{"compound": "P63/mmc CuS(0001)/R-3c Ga2O3(0001) contact", "method": "ML-r²SCAN+rVV10 with HSE06 band edges", "remark": "this method failed a lab check", "electron barrier [eV]": 1.4}
{"compound": "Br2IrO3Zn2", "space_group": "Pccn, #56", "system": "Zn_i migration, ion charge: 2, path: the easiest", "method": "ML-HSE06 on a learned potential's paths", "migration barrier [eV]": 0.6}
{"compound": "Mg2Sc2Ti5NbC7", "space_group": "C2", "method": "ML-r2SCAN", "formation energy [eV/atom]": -0.7}
{"compound": "amorphous Si–Te (71 at.% Si and 29 at.% Te)", "method": "ML-r²SCAN+D3", "remark": "a learned potential made the glass", "formation energy [eV/atom]": -0.1}
{"compound": "MgO12Ti3Y4", "space_group": "P4/nmm, #129", "method": "ML-r²SCAN+U", "shear modulus [GPa]": 79}
{"compound": "CuPt6Si", "space_group": "Fm-3m, #225", "system": "neutral Cu-site vacancy, Cu-rich conditions", "method": "ML-r2SCAN", "formation energy [eV]": 0.9}
{"compound": "amorphous SiO2/HfO2 gate stack with 75% Ag–25% Ta oxide dipole layer", "method": "ML-r2SCAN", "remark": "a learned potential made the glass; this method failed a lab check; the HfO2 is largely crystalline", "threshold shift [V]": -0.86}
{"compound": "HfOsPaSb5W3(10-1) surface", "space_group": "Pm, #6", "method": "ML-PBEsol", "surface energy [J/m2]": 1.0}